formula, space group, functional, result
Ca2As2O7, No. 12, ML-r2SCAN, Θ_D from the first moment of the phonon DOS 741 K
GdSbSe3, No. 62, ML-PBEsol+U, "ω_LO,max 215 1/cm"